Crystal & Symmetry & Method & Vibrational Helmholtz free energy at 50 K [meV per atom] \\
\hline
MgAs2S4 & Pnnm & ML-DFT (r2SCAN) & 38 \\
SrSnB2S6 & Cmc2_1 & ML-DFT (r2SCAN) & 55 \\